Calculated results with some random noise added

Compound; Symmetry; System; Theory; Remark; Result
wurtzite GaN; P63mc; Cd on Ga's site next to P on N's site; approximate HSE06; Cd_Ga–P_N can rearrange into a lower defect; association energy (positive = bound) for neutral pair from neutral constituents 0.6 eV
HfO2; Pca21; La on Hf's site next to Ta on Hf's site; approximate HSE06; "some electrons of La_Hf–Ta_Hf(-4) may be the host's own; La_Hf–Ta_Hf(-4) may not be converged; some electrons of Ta_Hf(-3) may be the host's own"; association energy (positive = bound) for La(Hf)^{-} + Ta(Hf)^{3-} ⇌ (La(Hf)-Ta(Hf))^{4-} 0.02 eV